Approximate values: calculated results with some random noise added.

Density functional theory with approximate r2SCAN+rVV10 with HSE06 band edges puts the valence band offset (GaN relative to GeSe) for GaN(110) (F4̄3m) deposited on GeSe(100) (Pnma) at -1.2 eV.
The approximate r2SCAN+rVV10 with HSE06 band edges number for the valence band offset (Na₂HgO₂ relative to Ca₃VN₃) of I4/mmm Na2HgO2(001) on Cmcm Ca3VN3(001) is -0.76 eV.
In this work, the valence band offset (PbZrO₃ relative to BaGeO₃) for PbZrO₃(011) (Pbam) deposited on BaGeO₃(001) (P2₁2₁2₁) at the approximate r2SCAN+rVV10 with HSE06 band edges level is about 0.9 eV.
The valence band offset (InGaP₂ relative to Bi₂O₂S) that approximate r2SCAN+rVV10 with HSE06 band edges assigns to P-4m2 InGaP2(001) [zincblende (100)] on Pnnm Bi2O2S(110) is 0.87 eV.
What does approximate r2SCAN+rVV10 with HSE06 band edges give for the valence band offset (Cu₃VS₄ relative to BN) of Cu₃VS₄(100) (P4̄3m) deposited on BN(110) (F4̄3m)? about 2.8 eV.
For the valence band offset (AlN relative to SnS₂) of AlN(0001)A (P6₃mc) deposited on SnS₂(0001) (P3̄m1), approximate r2SCAN+rVV10 with HSE06 band edges yields about -1.46 eV.
The approximate r2SCAN+rVV10 with HSE06 band edges data give the valence band offset (AlAs relative to SiSe₂) for AlAs(110) (F4̄3m) deposited on SiSe₂(010) (Ibam) as 0.90 eV.
